Estimated by a model fitted to DFT

Task: estimate the ML-predicted HSE06 result for interstitial Mn and one W atom in place of a host La atom side by side in hexagonal La2O3 (space group P-3m1).
Answer: binding energy of the complex formed via W_La(-3) + Mn_i(-1) → W_La–Mn_i(-4) 1.21 eV

Q: What does surrogate HSE06 give for vacancy-mediated selenium diffusion in SrTiO3 (space group I4/mcm) (tetragonal, on O's site, paired with a vacancy of O, charge +2)?
A: The migration barrier is 1.16 eV.

Q: What does ML-estimated HSE06 give for the F_N-W_B pair in cubic BN?
A: The binding energy (positive if they attract) (F_N(-2) + W_B(-1) → F_N–W_B(-3)) is 3.8 eV.

Q: What does ML-HSE06 give for a complex of potassium on the tin site and lanthanum at a tin site in α-SnO?
A: The binding energy for all-neutral constituents is 0.94 eV.

Q: What does ML-DFT-HSE06 give for a vanadium interstitial defect complexed with a Be substitutional on Al in AlN (aluminum nitride) (remark: shallow levels aren't counted)?
A: The (+/0) charge transition level above the VBM is 3.38 eV.

Q: What does estimated HSE06 give for P on Si's site next to Re on Si's site in α-quartz SiO2 (remark: shallow levels aren't counted)?
A: The thermodynamic 0/-1 level above the valence band is 6.3 eV.

Q: What does ML-predicted HSE06 give for the Cu interstitial next to a single As atom replacing Si in Si-I (remark: shallow levels aren't counted)?
A: The +2/+1 ionization level above the VBM is 0.57 eV.

Task: estimate the estimated HSE06 result for a nearest-neighbor pair of Ta at a Zn site and Ge substituting for Zn in zinc-blende ZnS (space group F-43m).
Answer: binding energy for all-neutral constituents 0.36 eV

Q: What does ML-r2SCAN give for N migration by the interstitial mechanism in Al2O3 (space group C2/m) (θ-phase, charge +1)?
A: The hopping barrier for long-range diffusion is 1.56 eV.

Q: What does ML-predicted HSE06 give for interstitial Cl beside Ga substituting for Ge in diamond-cubic Ge (space group Fd-3m)?
A: The energy gain upon Ga_Ge(-1) + Cl_i(+1) → Ga_Ge–Cl_i(0) is 0.68 eV.

Task: estimate the ML-estimated HSE06 result for Cd on Ga's site next to a vacancy of As in CuAu-type InGaAs2 (an ordered alloy).
Answer: neutral-state association energy 1.5 eV

Task: estimate the ML-HSE06 result for migration of interstitial carbon in SnO2 (space group P42/mnm) (rutile, charge +2).
Answer: migration energy 1.32 eV